Learned estimates of DFT results for possibly hypothetical materials (not simulated directly):

Calculations on RbBS3 in #14 with ML-r2SCAN+rVV10 yield an estimated E_g of 2.66 eV.
With ML-r2SCAN with HSE06 band edges, we obtain for a substitutional Au impurity at the Ta site (Au_Ta) in TaSr2N3 in #15 (remark: further charges may be stable) a (+/0) CTL above the VBM of 1.11 eV.
With ML-r2SCAN with hybrid band edges, we obtain for amorphous Ho0.7Be0.3O1.35 on monolayer WS2 (remark: a learned potential made the glass; this method failed a lab check; 4f levels left out) a conduction band offset (insulator minus the semiconductor) of 3.18 eV.
With ML-r2SCAN+rVV10, we obtain for Au2MgF12 in #115 an effective hole mass of 4.6 m_e.
Calculations on a substitutional Al impurity at the Sn site (Al_Sn) in SnBeAsP in #24 with ML-r2SCAN with HSE06 band edges (remark: further charges may be stable) yield a (0/-) CTL above the VBM of 0.02 eV.
Calculations on CoSn(20-21) (P6/mmm) covered by YAg(111) (Pm-3m) with ML-r2SCAN+rVV10 (remark: this method failed a lab check) yield a work of separation W_sep of 2.73 J/m2.
With ML-r2SCAN+U, we obtain for Mn9Mg2Li7O20 in #74 a bulk modulus K of 123 GPa.
With ML-HSE06+SOC, we obtain for In0.9375Ga0.0625As/InAs0.25P0.75 on In0.75Al0.25As(001) (remark: this method failed a lab check) a conduction-band offset (second layer minus the first layer) of 0.36 eV.
With ML-r2SCAN+rVV10, we obtain for Pt(111) deposited on Ta2Si(112) (CuAl2 structure) (remark: this method failed a lab check) a work of separation W_sep of 5.19 J/m2.
With ML-r2SCAN+rVV10, we obtain for Nb(110) deposited on C(0001) (graphite structure) (remark: this method failed a lab check) a work of separation W_sep of 1.36 J/m2.
With ML-r2SCAN+rVV10, we obtain for the Co(0001)–monolayer HfSe2 interface an unrelaxed work of separation W_sep of 1.03 J/m2.
With ML-r2SCAN+rVV10, we obtain for arsenic-antimony glass (24 at.% As and 76 at.% Sb) (remark: a learned potential made the glass) an energy of formation ΔE_f of 0.10 eV atom⁻¹.
Calculations on amorphous Si76Mo24 oxynitride with 54% N with ML-r2SCAN+rVV10 (remark: a learned potential made the glass) yield an energy of formation ΔE_f of -1.75 eV atom⁻¹.
With ML-r2SCAN+rVV10, we obtain for BiMgSeBr3 in P3m1 a bulk modulus K of 21.7 GPa.
Calculations on a single Nb ↔ La site swap in NbLa3N in #221 (charge: 0) with ML-r2SCAN+rVV10 yield a swap energy ΔE_swap for two nearby atoms of 2.50 eV.
With ML-r2SCAN with HSE06 band edges, we obtain for ZrRu on a CdZnTe2(110) substrate (remark: this method failed a lab check) an n-type SBH of 0.38 eV.
With ML-HSE, we obtain for a substitutional Li impurity at the Zn site (Li_Zn) in GaZn2AgO4 in #121 (remark: further charges may be stable) a (0/-) CTL above the VBM of 0.58 eV.
With ML-r²SCAN, we obtain for Zr3NbC2S2 in #156 a plasma frequency of 3.98 eV.
With ML-r²SCAN, we obtain for amorphous Si59Y25La16 oxynitride with 5% N (remark: a learned potential made the glass) an estimated energy gap including band tails of 4.11 eV.
With ML-r²SCAN, we obtain for the (001) surface plane of germanium antimonide in #139 an electron work function of 4.54 eV.
With ML-r2SCAN+rVV10, we obtain for Bi3Pd3Sr in #176 a plasma frequency of 2.96 eV.
Calculations on an a-Ti0.8Si0.2O1.71N0.19/AlGaAs2 stack with ML-r2SCAN with hybrid band edges (remark: a learned potential made the glass; this method failed a lab check) yield a conduction band offset (insulator minus the semiconductor) of 0.02 eV.
Calculations on the (110) surface plane of yttrium oxytelluride in #139 with ML-r²SCAN yield an ionization potential (IP) of 3.97 eV.
Calculations on Ti5CS5 in #12 with ML-r²SCAN yield a shear modulus μ of 82 GPa.
Calculations on the (10-1) surface plane of RhMnCaSrO12 in #1 (from the bulk band edges) with ML-r²SCAN yield an ionization potential (IP) of 6.11 eV.
Calculations on Si0.52La0.26Pb0.22O1.65 glass with ML-r2SCAN+rVV10 (remark: a learned potential made the glass) yield a Young's modulus of elasticity of 58 GPa.
With ML-r2SCAN+rVV10, we obtain for Bi4Y5Se in #87 a plasma frequency of 3.11 eV.
Calculations on Fe2MnOF7 in #2 with ML-r2SCAN+U yield an electron effective mass of 5.9 m_e.
With ML-r2SCAN+rVV10, we obtain for the (101) surface plane of Sr5As2OTe in #123 (from the bulk band edges) an ionization potential (IP) of 2.60 eV.
With ML-r²SCAN, we obtain for Ni2LaGe2 in #139 an estimated E_g of 0.00 eV.
With ML-r2SCAN+rVV10, we obtain for Zr34O62N4 glass (remark: a learned potential made the glass) a Young's modulus of elasticity of 142 GPa.
Calculations on Pb(111) on MgGa2O4(001) (spinel structure) with ML-r2SCAN+rVV10 with HSE06 band edges yield an n-type SBH of 1.31 eV.